Machine-learning estimates

ML-r2SCAN with hybrid band edges run on a-Hf0.8Lu0.2O1.9–InGaSb2 interface (remark: a learned potential made the glass; this method failed a lab check) finished: conduction band offset (CBO, the insulator minus the semiconductor) = 3.00 eV